None of the values below was calculated or measured; each is a machine-learned estimate of what the named method would yield. Some random noise has been added.

Question: For La(111) on VB(101) with 3/4 ML of N trapped beneath the film (remark: this method has passed no lab check, and failed one on pairs that react), what is the impurity-modified work of separation in ML-r2SCAN+rVV10? Answer: about 2.27 J/m².
Q: What is the ML-r2SCAN+rVV10 relaxed separation energy per unit area for WO<sub>2</sub>(100) covered first with Zr at an areal density of 5.4 nm^-2 and then with CuPd(110) (remark: this method has passed no lab check, and failed one on pairs that react)? A: 3.07 J/m².
Here the binding energy (positive if they attract) (between neutral defects) for a Mg-for-La substitution complexed with a Pd-for-Al substitution in rhombohedral lanthanum aluminate is given by ML-HSE06 as 0.9 eV.
Turning to the Ru–Re complex (Ru$_\text{i}$–Re$_\text{Ge}$) in zinc-blende SiGe (F-43m, an ordered alloy), the ML-HSE06 binding energy E$_{b}$ for neutral defects (positive if bound) amounts to 1.76 eV.
With exchange and correlation described by ML-r2SCAN, the interface segregation energy (referenced to the dopant inside the semiconductor, negative if the best interface site attracts it) for the O interstitial at the plane of contact between V<sub>3</sub>Ge (relaxed from COD 1538974) and Si(001) (remark: an idealized interface) is 0.56 eV.
For the impurity-modified work of separation for polar orthorhombic hafnia-type HfO<sub>2</sub>(110) covered first with Ti at 1/3 monolayer coverage and then with TiAl(101) (remark: not checked against measurements), the ML-r2SCAN value is about 2.0 J/m².
The ML-HSE06 number for the interstitial detachment energy (cost of moving the added interstitial far from the cluster, all species neutral) of the complex formed when one Sc atom in an interstitial position joins a vacancy whose nearest neighbours include two Ge in diamond cubic Si (Fd-3m) is 3.1 eV.
The ML-r2SCAN result for the interfacial segregation energy of S on the Si sublattice at the boundary between Si(111) and a film of PdGa (relaxed from COD 8103055) (remark: an idealized interface) is -2.7 eV.
The predicted interstitial detachment energy (cost of moving the added interstitial far from the cluster, all species neutral) for diamond cubic Si (Fd-3m) containing one Li atom in an interstitial position attached to the vacancy-centred NV cluster, using ML-HSE06, is 2.12 eV.
Density functional theory with ML-r2SCAN puts the minimum segregation energy (interface minus semiconductor interior, at the most favourable site) for one Pd atom in an interstitial position at the interface of Ta<sub>2</sub>Si on SiGe(001) (remark: an idealized interface) at -1.71 eV.
For the Os(0001)-on-B-ended TiB<sub>2</sub>(0001) interface carrying 0.33 ML of F (remark: not checked against measurements), ML-r2SCAN gives the relaxed work of separation (cost per unit area of detaching the film, with the impurity on the more favourable face) as 0.7 J/m².
Applied to Cl on Ge's site next to interstitial Cr in diamond-cubic Ge (Fd-3m), ML-HSE06 gives the binding energy (neutral defects, > 0 is attractive) as about 2.3 eV.
